ML estimates for materials that may not exist (not simulated directly):

When ScPd3 deposited on InGaP2(001) is calculated with ML-r2SCAN with HSE06 band edges (remark: this method failed a lab check), the barrier height Φ_Bn is 0.71 eV.

We ran ML-DFT (r2SCAN) on BiNi5Sc12(015) [Immm] and found that its surface energy per unit area is 1.33 J/m^2.

When non-crystalline As31In16Se53 is calculated with ML-r2SCAN with HSE06's shift (remark: a learned potential made the glass; this method failed a lab check), the estimated optical gap E_opt from Tauc extrapolation is 1.37 eV.

When Cu3Sn6W(110) [Cmcm] is calculated with ML-DFT (r2SCAN), the surface energy per unit area is 0.67 J/m^2.

We ran ML-r2SCAN+rVV10 on non-crystalline C0.85H0.15 (density 2.440 g/cm³) (remark: a learned potential made the glass) and found that its elastic modulus (E) is 348 GPa.

When non-crystalline Ga10Se29Te61 is calculated with ML-r2SCAN+rVV10 (remark: a learned potential made the glass), the formation energy E_f is -0.05 eV per atom.

We ran an ML model of a learned potential on amorphous Si60Ga40 oxynitride with 27% N and found that its mass density ρ_m is 3.17 g/cm³.

When Y5Sn3 deposited on SiGe(110) is calculated with ML-DFT (r2SCAN), the interfacial energy is -0.09 J/m^2.

When amorphous Hf55Ni28La17 oxynitride with 50% N is calculated with ML-r2SCAN+rVV10 (remark: a learned potential made the glass), the elastic modulus (E) is 127 GPa.

When Na(NH3)BH4 [Pnma] is calculated with ML-r2SCAN+rVV10, the hole eff. mass is 4.8 mₑ.

When the P_S defect in PdS (palladium(II) sulfide) [P4_2/m] (in the growth environment that most promotes this defect) is calculated with ML-r2SCAN with HSE06 band edges (remark: further charges may be stable), the formation energy ΔE_f with the Fermi level at the center of the bandgap is 0.85 eV.

When Mg4CdSe5 [P63mc] is calculated with ML-r2SCAN+rVV10, the formation enthalpy is -1.30 eV per atom.

We ran ML-hybrid DFT (HSE06) on C11H11NO4Se [P-1] and found that its estimated VBM–CBM gap is 3.35 eV.

When ML BiOI supported on RuAl(110) is calculated with ML-r2SCAN+rVV10, the work of adhesion W_adh for rigid separation is 0.70 J/m^2.

We ran ML-DFT (r2SCAN) on PaPd2Zr2 [P4/mbm] and found that its estimated VBM–CBM gap is 0.00 eV.

When an a-B2Hf2O7 gate dielectric on InP is calculated with ML-r2SCAN with hybrid band edges (remark: a learned potential made the glass; this method failed a lab check), the electron tunneling barrier is 3.38 eV.